Machine-learning estimates, not calculations

At the ML-estimated r2SCAN+rVV10 level, a film of In (001) on triclinic HfZrO4 (101) [baddeleyite (-101)] (remark: this method failed a lab check: work of separation) shows a work of separation of 0.7 J m⁻². According to ML-estimated r2SCAN+rVV10, Ta(110) on SiC(110) (zinc blende structure) (remark: this method failed its lab check) has a work of separation of 4.1 J m⁻². At the ML-estimated r2SCAN+rVV10 level, Co (0001) on brookite-structured TiO2 (001) (remark: this method failed a lab check: a work of adhesion's change between two substrates) shows a work of separation of 1.6 J m⁻². At the ML-estimated r2SCAN+rVV10 level, a film of Mo3Ga (100) on Cr (100) shows a work of separation of 4.1 J m⁻². At the ML-estimated r2SCAN+rVV10 level, a film of La2O2Se (0001) on SrMoO4 (101) shows a work of separation of 0.8 J m⁻². According to ML-estimated r2SCAN+rVV10, a film of IrO2 (110) on AuZn (111) has a work of separation of 2.3 J m⁻². According to ML-estimated r2SCAN+rVV10, Cmcm TiSi2(021) on Immm Na2PtO2(011) (remark: this method failed a lab check: work of separation) has a work of separation of 0.7 J m⁻². According to ML-estimated r2SCAN+rVV10, a film of Mo5Ge3 (110) on SrCl2 (110) (remark: this method failed a lab check: work of separation) has a work of separation of 0.9 J m⁻². At the ML-estimated r2SCAN+rVV10 level, a film of LaRh2 (110) on Ac (100) shows a work of separation of 3.1 J m⁻². At the ML-estimated r2SCAN+rVV10 level, a film of ZrB12 (110) on BaNb2O6 (010) (remark: this method failed a lab check: work of separation) shows a work of separation of 1.4 J m⁻². According to ML-estimated r2SCAN+rVV10, Fddd TiGe2(111) on P63/mcm Sc5Ge3(10-11) has a work of separation of 2.5 J m⁻². At the ML-estimated r2SCAN+rVV10 level, a film of Zr3O (10-11) on TlCl (100) (remark: this method failed a lab check: work of separation) shows a work of separation of 1.6 J m⁻².